Predictions of a model fitted to DFT for materials that may not exist (not calculations):

W5Mg2Ni2Cu [P4/mbm, no. 127] by ML-r2SCAN => imaginary permittivity ε″ at 633 nm 25.0
CaCdInTe2 [Pccm] by ML-r2SCAN+rVV10 => mass per unit volume 5.50 g/cm³